Estimates for ideal, clean interfaces

{"compound": "I4/mcm Ta5Ge3(110) on I4/mmm MoSi2(101)", "method": "ML-r²SCAN+rVV10", "work of separation [J/m²]": 4}
{"compound": "AgSbF6(100) [Ia-3] covered by NbN(100) [Fm-3m]", "method": "ML-r²SCAN+rVV10", "remark": "this method failed a lab check: work of separation", "work of separation [J/m²]": 2.3}
{"compound": "Pt3Si(11-1) [C2/m] covered by YbSi2(10-11) [P6/mmm]", "method": "ML-r²SCAN+rVV10", "work of separation [J/m²]": 3}
{"compound": "MgAl2C2(10-11) [P-3m1] covered by Cu(100) [Fm-3m]", "method": "ML-r²SCAN+rVV10", "remark": "this method failed a lab check: work of separation", "work of separation [J/m²]": 2}
{"compound": "InGaSb2(001) [P-4m2] [zincblende (100)] covered by SrPd2(100) [Fd-3m]", "method": "ML-r²SCAN+rVV10", "remark": "this method failed a lab check: work of separation", "work of separation [J/m²]": 1.9}
{"compound": "P6/mmm YSi2(10-10) on P-421c Pd4Se(001)", "method": "ML-r²SCAN+rVV10", "work of separation [J/m²]": 4}
{"compound": "MgBe2N2(0001) [P-3m1] covered by TlInS2(0001) [P63/mmc]", "method": "ML-r²SCAN+rVV10", "work of separation [J/m²]": 0.2}
{"compound": "TaAs(103) [I41md] covered by TmAu(100) [Pm-3m]", "method": "ML-r²SCAN+rVV10", "work of separation [J/m²]": 2.8}
{"compound": "BaBr2(101) [Pnma] covered by Tc(10-11) [P63/mmc]", "method": "ML-r²SCAN+rVV10", "remark": "this method failed a lab check: work of separation", "work of separation [J/m²]": 0.9}
{"compound": "Al(110) [Fm-3m] covered by ZrNi3(10-10) [P63/mmc]", "method": "ML-r²SCAN+rVV10", "work of separation [J/m²]": 3.8}
{"compound": "LaCu2(10-10) [P6/mmm] covered by V2GaC(0001) [P63/mmc]", "method": "ML-r²SCAN+rVV10", "work of separation [J/m²]": 3.4}
{"compound": "P4/mmm SrNb4O6(001) on P42/nmc HfO2(001)", "method": "ML-r²SCAN+rVV10", "remark": "this method failed a lab check: work of separation", "work of separation [J/m²]": 1.4}
{"compound": "P42/mnm IrO2(100) on Pnma CaZrO3(100)", "method": "ML-r²SCAN+rVV10", "remark": "this method failed a lab check: work of separation", "work of separation [J/m²]": 2.4}
{"compound": "LaP(100) [Fm-3m] covered by V8N(110) [P42/mnm]", "method": "ML-r²SCAN+rVV10", "remark": "this method failed a lab check: work of separation", "work of separation [J/m²]": 2.8}
{"compound": "HfSiS(001) [P4/nmm] covered by TiSe2(0001) [P-3m1]", "method": "ML-r²SCAN+rVV10", "work of separation [J/m²]": 0.3}
{"compound": "Ca(111) [Fm-3m] covered by NiSb(0001) [P63/mmc]", "method": "ML-r²SCAN+rVV10", "work of separation [J/m²]": 2.8}
{"compound": "ZnCr2O4(100) [Fd-3m] covered by TaGe2(0001) [P6222]", "method": "ML-r²SCAN+rVV10", "remark": "this method failed a lab check: work of separation", "work of separation [J/m²]": 2.2}
{"compound": "Cu2CdGeSe4(001) [I-42m] covered by GaAs(100) [F-43m]", "method": "ML-r²SCAN+rVV10", "work of separation [J/m²]": 1.1}
{"compound": "V3B4(112) [Immm] covered by Dy(0001) [P63/mmc]", "method": "ML-r²SCAN+rVV10", "work of separation [J/m²]": 3.7}
{"compound": "K2PtCl4(001) [P4/mmm] covered by Cs2ZrCl6(100) [Fm-3m]", "method": "ML-r²SCAN+rVV10", "work of separation [J/m²]": 0.5}
{"compound": "NiFe2O4(100) [Imma] [spinel (110)] covered by SrZrO3(001) [Pnma]", "method": "ML-r²SCAN+rVV10", "work of separation [J/m²]": 3}
{"compound": "Sr-terminated SrHfO3(101) (orthorhombic perovskite structure)–CuPd(110) interface", "method": "ML-r²SCAN+rVV10", "remark": "this method failed a lab check: a work of adhesion's change between two substrates", "work of separation [J/m²]": 1.4}
{"compound": "Pr2O3(01-11) [P-3m1] covered by Ti2AlN(0001) [P63/mmc]", "method": "ML-r²SCAN+rVV10", "remark": "this method failed a lab check: work of separation", "work of separation [J/m²]": 2}
{"compound": "CaMg2Sb2(0001) [P-3m1] covered by PrBr3(10-10) [P63/m]", "method": "ML-r²SCAN+rVV10", "work of separation [J/m²]": 0.3}
{"compound": "Fm-3m ScSb(100) on Fm-3m Co2FeAl(110)", "method": "ML-r²SCAN+rVV10", "work of separation [J/m²]": 2.2}
{"compound": "CsPbBr3(100) [Pm-3m] covered by VB2(10-12) [P6/mmm]", "method": "ML-r²SCAN+rVV10", "remark": "this method failed a lab check: work of separation", "work of separation [J/m²]": 1.5}
{"compound": "ScNiBi(110) [F-43m] covered by MnO2(110) [P42/mnm]", "method": "ML-r²SCAN+rVV10", "work of separation [J/m²]": 2.5}
{"compound": "SrTe(100) [Fm-3m] covered by YPtSb(100) [F-43m]", "method": "ML-r²SCAN+rVV10", "work of separation [J/m²]": 1.2}
{"compound": "InTaO4(010) [P2/c] covered by LiB3O5(100) [Pna21]", "method": "ML-r²SCAN+rVV10", "work of separation [J/m²]": 1}
{"compound": "Pmmn Cu3Al(100) on I4/mmm Cs2HgO2(101)", "method": "ML-r²SCAN+rVV10", "remark": "this method failed a lab check: work of separation", "work of separation [J/m²]": 0.3}
{"compound": "P4132 Ta3Al2C(100) on P63/m Nb3S4(10-10)", "method": "ML-r²SCAN+rVV10", "work of separation [J/m²]": 2.5}
{"compound": "KPrS2(10-14) [R-3m] covered by Cu2HgSiTe4(001) [I-42m]", "method": "ML-r²SCAN+rVV10", "work of separation [J/m²]": 0.5}